Surrogate-model predictions

1. FeRh(110) [Pm-3m]/TiSe2(0001) [P-3m1] stack: estimated r²SCAN+rVV10 W_sep 1.54 J m-2
2. I4/mcm Pt3Ge(112) on I4/mmm TiAl3(112): estimated r²SCAN+rVV10 W_sep 4 J m-2
3. Cu3TaS4(100) [P-43m]/BeTe(100) [F-43m] stack: estimated r²SCAN+rVV10 W_sep 1.11 J m-2
4. Al(111) [Fm-3m]/CoAl2O4(111) [Fd-3m] stack: estimated r²SCAN+rVV10 (remark: this method failed a lab check: work of separation) W_sep 1.51 J m-2
5. Fm-3m Pt(110) on Fm-3m PaAs(100): estimated r²SCAN+rVV10 W_sep 4.58 J m-2
6. CoAl(100) [Pm-3m]/ScAs(100) [Fm-3m] stack: estimated r²SCAN+rVV10 W_sep 4.48 J m-2
7. Pb(111)/BiOCl(001) interface: estimated r²SCAN+rVV10 (remark: this method failed a lab check: a work of adhesion's change between two substrates) W_sep 0.33 J m-2
8. Na2S(111) [Fm-3m]/Ga3PO7(11-20) [R3m] stack: estimated r²SCAN+rVV10 W_sep 1.3 J m-2
9. Fm-3m Rh2P(111) on Fm-3m SrTe(100): estimated r²SCAN+rVV10 (remark: this method failed a lab check: work of separation) W_sep 1.09 J m-2
10. CoPt(100) [P4/mmm]/AlSb(110) [F-43m] stack: estimated r²SCAN+rVV10 (remark: this method failed a lab check: work of separation) W_sep 2.4 J m-2
11. LaS(100) [Fm-3m]/AlB2(10-12) [P6/mmm] stack: estimated r²SCAN+rVV10 W_sep 1.9 J m-2
12. NiAl(110) [Pm-3m]/LaS(100) [Fm-3m] stack: estimated r²SCAN+rVV10 W_sep 1.86 J m-2
13. NbIr3(100) [Pm-3m]/Y2BiO2(101) [I4/mmm] stack: estimated r²SCAN+rVV10 W_sep 2.25 J m-2
14. AuSn(10-11) [P63/mmc]/LaOS(111) [Cmce] stack: estimated r²SCAN+rVV10 (remark: this method failed a lab check: work of separation) W_sep 0.91 J m-2
15. ScB12(111) [Fm-3m]/LaPd3(111) [Pm-3m] stack: estimated r²SCAN+rVV10 W_sep 3.17 J m-2
16. HfH2(112) [I4/mmm]/TaMoN(001) [P4/nmm] stack: estimated r²SCAN+rVV10 W_sep 2.13 J m-2
17. F-43m InSb(100) on R-3m CuAlO2(11-20): estimated r²SCAN+rVV10 W_sep 0.72 J m-2
18. SrO(100) [Fm-3m]/SrSnO3(010) [Pnma] stack: estimated r²SCAN+rVV10 W_sep 1.15 J m-2
19. Pbcn W2C(101) on P63mc CdBr2(0001): estimated r²SCAN+rVV10 (remark: this method failed a lab check: work of separation) W_sep 0.69 J m-2
20. Mg(10-10) [P63/mmc]/SiC(110) [F-43m] stack: estimated r²SCAN+rVV10 (remark: this method failed a lab check: work of separation) W_sep 2.4 J m-2
21. K(110)/TaB(111) interface: estimated r²SCAN+rVV10 (remark: this method has passed no lab check, and failed one on pairs that react) W_sep 1.06 J m-2
22. NiAl(110) [Pm-3m]/PtCoO2(01-12) [R-3m] stack: estimated r²SCAN+rVV10 W_sep 2.68 J m-2
23. Ca4Bi2O(001) [I4/mmm]/Tl2PtCl6(100) [Fm-3m] stack: estimated r²SCAN+rVV10 W_sep 0.54 J m-2
24. Pnma BaI2(100) on Pca21 CoAsS(010): estimated r²SCAN+rVV10 W_sep 0.57 J m-2
25. Ta3Al2C(110) [P4132]/NbAs2(20-1) [C2/m] stack: estimated r²SCAN+rVV10 W_sep 2.99 J m-2
26. MoP(10-10) [P-6m2]/TiAlN2(001) [P4/mmm] [rock salt (100)] stack: estimated r²SCAN+rVV10 W_sep 2.42 J m-2
27. Bi3Se4(0001) [R-3m]/ZnS(10-10) [P63mc] stack: estimated r²SCAN+rVV10 (remark: this method failed a lab check: work of separation) W_sep 0.23 J m-2
28. Pnma PtSi(101) on P63/mmc Ru(0001): estimated r²SCAN+rVV10 W_sep 3.74 J m-2
29. TiAlN2(001) [P4/mmm] [rock salt (100)]/Ru2Si(001) [Pnma] stack: estimated r²SCAN+rVV10 W_sep 3.58 J m-2
30. ThP(100) [Fm-3m]/SrBi2Ta2O9(100) [Cmc21] stack: estimated r²SCAN+rVV10 (remark: this method failed a lab check: work of separation) W_sep 2.33 J m-2
31. ZnGa2Se4(100) [I-4]/AgScO2(0001) [R-3m] stack: estimated r²SCAN+rVV10 W_sep 0.59 J m-2
32. I-42d CuInSe2(110) on P4mm BaTiO3(110): estimated r²SCAN+rVV10 W_sep 1.04 J m-2